celsian (barium aluminosilicate) by ML-r²SCAN+U -> me* 0.47 m0